# Estimates from a network trained on simulations for real and hypothetical materials (not simulated directly)

hafnium(0001) contact to bismuth telluride monolayer by ML-r²SCAN+rVV10 with HSE06 band edges (remark: this method failed a lab check) → E<sub>c</sub> − E<sub>F</sub> at the interface -0.67 eV
In<sub>0.6875</sub>Al<sub>0.3125</sub>As/GaP<sub>0.125</sub>Sb<sub>0.875</sub> interface, coherently strained to (110)-oriented InP by ML-HSE06 + SOC (remark: this method failed a lab check) → valence band offset (In<sub>0.6875</sub>Al<sub>0.3125</sub>As relative to GaP<sub>0.125</sub>Sb<sub>0.875</sub>) -0.82 eV
cobalt disilicide (110) contact to WSSe monolayer (Se side down) by ML-r²SCAN+rVV10 with HSE06 band edges (remark: this method failed a lab check) → E<sub>c</sub> − E<sub>F</sub> at the interface 1.10 eV
bilayer ZrI<sub>2</sub> by ML-r²SCAN+rVV10 (remark: this method failed a lab check) → interfacial work of separation 0.250 J/m²
PtFe<sub>3</sub> [Pm-3n], (2 2 1) facet by ML-r2SCAN meta-GGA → WF 4.24 eV
ZrPbON glass (24.6 at.% Zr, 15.7 at.% Pb, 48.9 at.% O and 10.7 at.% N) by ML-r²SCAN+rVV10 (remark: a learned potential made the glass) → density 6.55 g/cm³
amorphous SiO<sub>2</sub>/HfO<sub>2</sub> with a mixed-oxide dipole layer (50% Po, 50% Mg, 3.6×10¹⁴ cations/cm²) by ML-r2SCAN meta-GGA (remark: a learned potential made the glass; this method failed a lab check; the HfO2 is largely crystalline) → change in threshold voltage -0.708 V
a-Si<sub>0.9</sub>P<sub>0.1</sub>O<sub>2.05</sub> gate dielectric on silicon by ML-r²SCAN with hybrid band edges (remark: a learned potential made the glass; this method failed a lab check) → conduction-band offset ΔE<sub>c</sub> (Si<sub>0.9</sub>P<sub>0.1</sub>O<sub>2.05</sub> minus Si) 3.18 eV
In<sub>0.75</sub>Ga<sub>0.25</sub>As<sub>0.625</sub>P<sub>0.375</sub>/Hg<sub>0.0625</sub>Zn<sub>0.9375</sub>Te interface, coherently strained to (001)-oriented Zn<sub>0.5625</sub>Mg<sub>0.4375</sub>Te by ML-HSE06 + SOC (remark: this method failed a lab check) → conduction band offset (Hg<sub>0.0625</sub>Zn<sub>0.9375</sub>Te relative to In<sub>0.75</sub>Ga<sub>0.25</sub>As<sub>0.625</sub>P<sub>0.375</sub>) 1.26 eV
titanium aluminide (101) on top of lanthanum gallate (100) (orthorhombic perovskite structure) by ML-r²SCAN+rVV10 with HSE06 band edges → E<sub>c</sub> − E<sub>F</sub> at the interface 1.35 eV
copper(111) on top of dititanium nitride (101) (anti-rutile structure) by ML-r²SCAN+rVV10 (remark: this method failed a lab check) → ideal work of separation (W<sub>sep</sub>) 2.82 J/m²
MgCaGe<sub>3</sub> [I-4m2] by ML-r2SCAN meta-GGA → shear elastic modulus 16.9 GPa
Pd<sub>3</sub>Co<sub>4</sub> [I4/mmm] by ML-r2SCAN meta-GGA → estimated bandgap energy 0.00 eV
MgSb2Se2S2 [P63mc] by ML-r²SCAN+rVV10 → hole effective mass m<sub>p</sub>* 0.68 m0
a-Al<sub>0.6</sub>In<sub>0.4</sub>O<sub>1.29</sub>N<sub>0.14</sub> gate dielectric on gallium nitride by ML-r²SCAN with hybrid band edges (remark: a learned potential made the glass; this method failed a lab check) → conduction-band offset ΔE<sub>c</sub> (Al<sub>0.6</sub>In<sub>0.4</sub>O<sub>1.29</sub>N<sub>0.14</sub> minus GaN) -0.15 eV
CuSmAsO [P4/nmm], (1 1 1) facet by ML-r²SCAN+rVV10 → WF 4.12 eV